{"formula": "tetragonal CoRhGe", "sg": "P4/nmm, no. 129", "xc": "ML-r²SCAN", "reflectance at the local minimum of the reflection spectrum [%]": 48.3}
{"formula": "orthorhombic InP3Rh4PbSe8", "sg": "Pmm2, no. 25", "xc": "ML-r2SCAN+rVV10", "reflectance at the local minimum of the reflection spectrum [%]": 41.6}
{"formula": "monoclinic Ag5SeS6", "sg": "C2/m, no. 12", "xc": "ML-r²SCAN", "reflectance at the local minimum of the reflection spectrum [%]": 27.4}
{"formula": "orthorhombic Cs4Rb2C32Te9", "sg": "Pmm2, no. 25", "xc": "ML-r2SCAN+rVV10", "reflectance at the local minimum of the reflection spectrum [%]": 11.1}
{"formula": "orthorhombic SrZrZnCu", "sg": "Pma2, no. 28", "xc": "ML-r²SCAN", "reflectance at the local minimum of the reflection spectrum [%]": 43.6}
{"formula": "Ti2Pt2Ru2GaAl", "sg": "P-4m2", "xc": "ML-r²SCAN", "reflectance at the local minimum of the reflection spectrum [%]": 48.5}
{"formula": "tetragonal Sr2Ni4GeSb3", "sg": "P-4m2, no. 115", "xc": "ML-r²SCAN", "reflectance at the local minimum of the reflection spectrum [%]": 26.8}
{"formula": "cubic Li9TiGa9Fe5Pd6", "sg": "I-43m, no. 217", "xc": "ML-r²SCAN", "reflectance at the local minimum of the reflection spectrum [%]": 50.8}
{"formula": "tetragonal Y4TaN5", "sg": "I4, no. 79", "xc": "ML-r²SCAN", "reflectance at the local minimum of the reflection spectrum [%]": 6.6}
{"formula": "monoclinic La4Ge5Si2", "sg": "P2/m, no. 10", "xc": "ML-r²SCAN", "reflectance at the local minimum of the reflection spectrum [%]": 45.9}
{"formula": "tetragonal TaNi4Zn5", "sg": "P4/mmm, no. 123", "xc": "ML-r²SCAN", "reflectance at the local minimum of the reflection spectrum [%]": 40.6}
{"formula": "orthorhombic ZrCuIrPt", "sg": "Pmmm, no. 47", "xc": "ML-r²SCAN", "reflectance at the local minimum of the reflection spectrum [%]": 56.4}
{"formula": "hexagonal Hf3N", "sg": "P6_322, no. 182", "xc": "ML-r²SCAN", "reflectance at the local minimum of the reflection spectrum [%]": 45.4}
{"formula": "cubic Ru2NiAg", "sg": "F-43m, no. 216", "xc": "ML-r²SCAN", "reflectance at the local minimum of the reflection spectrum [%]": 65.7}
{"formula": "tetragonal Y3Au12In", "sg": "P4/mmm, no. 123", "xc": "ML-r²SCAN", "reflectance at the local minimum of the reflection spectrum [%]": 46.8}
{"formula": "tetragonal MgRh2In", "sg": "P4/mmm, no. 123", "xc": "ML-r²SCAN", "reflectance at the local minimum of the reflection spectrum [%]": 47.0}